Estimates, from a fitted model

# ML-estimated band gap [eV]; ML-estimated formation enthalpy per atom [eV/atom]; ML-estimated highest Γ-point phonon frequency [wavenumbers]; ML-estimated shear modulus [GPa]; ML-estimated volume per atom V₀ [Å³ per atom]
Lu2S2O | 3.30 -2.9 504 49.2 18.5
Pr2Sr3B8S18 | 2.97 -1.2 827 21.6 20
Na6Cu2Si6Rh4Se23 | 1.22 -0.68 464 14.6 24
LiLuS2 | 3.70 -2.1 331 35.3 19.8
Sr0.23Mn0.77SiN2 | 3.19 -1.1 1008 86 11.6
Cr2TaKF6 | 2.06 -2.7 542 28.8 14.0
Cu3TaS3.8Se0.2 [P-43m] | 2.76 -0.71 413 24.1 20
Li2Ta0.4V0.6AgSe4 | 1.33 -0.8 411 9.2 24